Estimates, from a fitted model

For each compound: ML-estimated band-gap energy [eV]; ML-estimated static dielectric constant ε(0)
Zn0.08Co7.42As4Cl6 1.21 10.5
Ba2Bi0.4FeSb0.6S5 1.12 18.4
BaLiB$_{5}$O$_{9}$ 5.64 6.9
Cu$_{2}$CdSi$_{0.25}$Ge$_{0.75}$S$_{4}$ 2.13 9.7
CsScSe$_{2}$ 2.38 13.5
CeYb$_{0.3}$Er$_{0.7}$O$_{3}$ 3.23 21.6
K$_{2}$NaLuGeSe$_{5}$ 2.34 10.4
BaZn4Se5 (space group F-43m) 2.59 11.0
Ba$_{3}$Ga$_{2}$(PS$_{4}$)$_{4}$ 3.49 8.8
Cd0.83Hg0.17Se 1.05 11.7
AlP$_{0.36}$Sb$_{0.64}$ 1.71 11.4
Li$_{5}$GaS$_{4}$ 3.92 8.7
Cs$_{2}$FeGe$_{0.6}$C$_{3.4}$O$_{4}$ 2.80 6.3
BiI$_{0.34}$Br$_{0.66}$ 0.17 23.6
Re$_{0.8}$V$_{0.2}$OF$_{4}$ 2.42 4.83
EuTa$_{2}$BiO$_{8}$ 3.59 42.0
Na$_{2}$TbGdSiS$_{6}$ 3.21 12.3
Lu0.53Dy0.47VO4 3.63 11.0
Sc$_{0.3}$Fe$_{0.7}$TlO$_{2}$ 2.08 30.3
Ga$_{3}$Ge$_{7}$K$_{3}$Te$_{20}$ 0.95 14.1
NaBi(MoO$_{4}$)$_{2}$ 2.95 23.5
Ba0.68Sr0.32Si2 1.25 18.1
Ba2Ca0.05Zn0.95Cu2P2O2 1.18 18.5
NdAs0.92N0.08O4 5.16 12.5
Cs2AgBiBr5.2I0.8 2.23 12.8
Rb4Dy2Ti3Co2O13 2.25 14.5
Sn0.08Te0.06Pb0.94Se0.92 0.16 308
Te0.85Se0.15O2 3.49 20.9
Pr3WBr3O6 3.27 17.9
HfS$_{1.96}$Te$_{0.04}$ 1.77 26.4
Mn$_{0.7}$Ge$_{0.3}$Bi$_{2}$Se$_{4}$ 0.51 60
Mg$_{2}$ZnTeSe$_{6}$ 1.79 13.2